These calculated values have been blurred a little, so none is exact.

Method: approximate r²SCAN with HSE06 band edges; property: Schottky barrier Φp; structure: a-ZrO2 covered by largely disordered Mg, interfacial oxygen 4.5 nm⁻² (remark: a learned potential made the glass; doubtful); value: 4.7 eV.
What does approximate r²SCAN with HSE06 band edges give for the Schottky barrier Φp of NiSb on 3C-SiC(001) (remark: this method failed its lab check)? 1.3 eV.
Estimated valence band offset (VBO, barrier for holes) for a-Y0.9Hf0.1O1.55/SiGe3 (remark: a learned potential made the glass; this method failed its lab check) (approximate r²SCAN with hybrid band edges): 3.37 eV.
For a system consisting of O-terminated diamond(110) covered by Hf2Ga (remark: this method failed its lab check), the approximate r²SCAN with HSE06 band edges Schottky barrier Φp is about 2.42 eV.
The value we adopt for the approximate r²SCAN+rVV10 with HSE06 band edges Schottky barrier Φp of Pbcn FeAl3Si2(001) on Pbam PbZrO3(001) (remark: this method failed a lab check: a barrier's change between two metals on one substrate) is 4.04 eV.
This section concerns Sr on ZnSe(001) (remark: this method failed a lab check: a barrier's change between two contacts on one III–V crystal; this method failed a lab check: a barrier's change between two nitrides or other such compounds on Si or Ge), whose Schottky barrier Φp in approximate r²SCAN with HSE06 band edges is 2.18 eV.
What does approximate r²SCAN+rVV10 with HSE06 band edges give for the Schottky barrier Φp of P63/mmc Sm(0001) on P-31m CdAs2O6(10-11) (remark: this method failed a lab check: a barrier's change between two metals on one substrate; 4f levels left out)? about 4.75 eV.
The approximate r²SCAN with HSE06 band edges value of the Schottky barrier Φp for a-HfSiO4 covered by W3Tl (remark: a learned potential made the glass; doubtful) is 4.73 eV.
At the approximate r²SCAN+rVV10 with HSE06 band edges level, the Schottky barrier Φp for 1L PtSe2/AuIn2(111) (remark: this method failed a lab check: a barrier's change between two contacts, against spectra) is about 1.08 eV.
